Surrogate-model predictions

crystal, symmetry, system, functional, "complex binding energy (Fermi level at the valence band maximum, positive = bound) [eV]"
wurtzite ZnO, P63mc, interstitial H next to interstitial Li, ML-estimated hybrid DFT (HSE06), -0.34